Estimated by a model fitted to DFT

| crystal | symmetry | case | theory | remark | result |
|---|---|---|---|---|---|
| zircon-type hafnium silicate | - | Cu-Co pair (Cu<sub>i</sub>–Co<sub>i</sub>) | surrogate hybrid DFT (HSE06) | shallow levels aren't counted | (+3/+2) defect level above the top of the valence band 2.47 eV |
| HZO | No. 7 | Fe-Mn pair (Fe<sub>i</sub>–Mn<sub>Zr</sub>), ordered alloy phase | estimated hybrid DFT (HSE06) | shallow levels aren't counted | (+1/0) defect level above the top of the valence band 2.61 eV |
| monoclinic zirconium dioxide | - | Cr-Ti pair (Cr<sub>i</sub>–Ti<sub>Zr</sub>) | ML-predicted hybrid DFT (HSE06) | shallow levels aren't counted | (+1/0) defect level above the top of the valence band 3.25 eV |
| wurtzite GaN | P63mc | As on Ga's site next to Mn on Ga's site | estimated hybrid DFT (HSE06) | shallow levels aren't counted | (0/−1) defect level above the top of the valence band 2.95 eV |